crystal  symmetry  case  functional  remark  result
Ca6SbP3  #130  at T = 300 K  ML-r2SCAN+rVV10  -  isotopically pure lattice thermal conductivity 2.20 W/(m K)
Nd2Pt4GaSb3  #115  -  ML-r²SCAN  -  bulk modulus 125 GPa
Lu2Te3 (2L)  -  -  ML-r2SCAN+rVV10  this method failed a lab check  work of separation 0.274 J/m²
tetragonal CuGaSe2(101)/tetragonal PtS(101) heterojunction  -  -  ML-r2SCAN+rVV10 with HSE06 band edges  -  valence offset (film less substrate) 0.12 eV
Hf3Zr3FeSi2  #189  -  ML-r²SCAN  -  formation energy -0.50 eV/atom
Tc dissolved in Ru at 600 K  -  -  ML-r²SCAN  -  free energy of segregation to grain boundaries -0.09 eV
CsPF6 (caesium hexafluorophosphate)  #148  -  ML-r²SCAN  -  electronic permittivity by r2SCAN 1.92
CaAu2Sn2  #12  -  ML-r²SCAN  -  formation energy -0.50 eV/atom
SiGe(001) with a CaMg2 overlayer  -  -  ML-r²SCAN  -  interface energy -0.21 J/m²
Mn4S5  C2/c  -  ML-r²SCAN  -  formation energy -0.95 eV/atom
TmO(OH)  #36  -  ML-r2SCAN+U+rVV10  without LO-TO splitting  highest zone-center phonon 3602 cm-1
Bi dissolved in Ni at 900 K  -  -  ML-r²SCAN  -  free energy of segregation to grain boundaries -1.13 eV
Na6MnS4  P63/mmc  -  ML-r2SCAN+rVV10  -  hole mass 5.5 m_e
Ti3VFe4  #123  -  ML-r²SCAN  -  estimated band gap 0.00 eV
RhOs9Al8  #164  neutral osmium-site vacancy, under osmium-rich conditions  ML-r²SCAN  -  formation energy 0.91 eV
Y4GaTe3  #217  -  ML-r²SCAN  -  shear modulus 36.1 GPa
Ti6MnAs2  P-62m  -  ML-r²SCAN  -  plasma frequency 2.21 eV
ScAl7N8  #8  carbon incorporated on the nitrogen sublattice  ML-HSE  further charges may be stable  transition level above valence band (0/-1) 1.87 eV
amorphous InGaAsS (atomic ratio In:Ga:As:S = 38:13:28:21)  -  -  ML-r2SCAN with HSE06's shift  a learned potential made the glass; this method failed a lab check  estimated Tauc gap 0.72 eV
Sr2NbN3  #15  vanadium incorporated on the niobium sublattice  ML-HSE  further charges may be stable  transition level above valence band (0/-1) 2.97 eV
Sc3RuZn8  #164  -  ML-r²SCAN  -  shear modulus 53 GPa
ZrC(100)–single-layer GaS interface  -  -  ML-r2SCAN+rVV10 with HSE06 band edges  this method failed a lab check  electron barrier 0.35 eV
Ca4Ta2O9  Cm  (010) surface  ML-r²SCAN  -  ionization potential 5.66 eV
amorphous La–Zr–Al–O (16.2 at.% La, 11.7 at.% Zr, 9.8 at.% Al and 62.3 at.% O)  -  -  ML-r²SCAN  a learned potential made the glass  static dielectric constant 20.8
NaHf2N3  #71  -  ML-r²SCAN  -  hole mass 0.63 m_e
Zr9Ti3N8(010) surface  #61  -  an ML model of the study of adsorption in HSE06+D4 (starting from r2SCAN's structures)  -  adsorption energy of H by HSE06+D4 -1.28 eV
amorphous Te58H35N7 at 2.264 g/cm³  -  -  ML-r²SCAN  a learned potential made the glass  static dielectric constant 23.4
amorphous SiAsSe (atomic ratio Si:As:Se = 21:19:60)  -  -  ML-r²SCAN  a learned potential made the glass  static dielectric constant 7.17
RbK2TiBr6  #2  -  ML-r2SCAN+U+rVV10  -  hole mass 11.2 m_e
amorphous SiO2/HfO2 interface modified by an oxide layer of 75 at.% Tb and 25 at.% Pr on a cation basis  -  -  ML-r²SCAN  a learned potential made the glass; this method failed a lab check; the HfO2 is largely crystalline  threshold shift -0.470 V
Ir2PtSe3Cl18  #166  -  ML-HSE  -  estimated band gap 2.19 eV
Sc4ZrS3(201) surface  #65  -  ML-r2SCAN+rVV10  -  surface energy 1.11 J/m2